Calculated results with some random noise added

approximate HSE06 predicts that F on O's site next to Si on Hf's site in ferroelectric orthorhombic HfO2 (remark: some electrons of F_O–Si_Hf(-5) may be the host's own; F_O–Si_Hf(-5) may not be converged; the host may rearrange around F_O–Si_Hf(-5)) has a reaction energy gain for F_O(-1) + Si_Hf(-2) + 2 e⁻ → F_O–Si_Hf(-5) of 1.76 eV.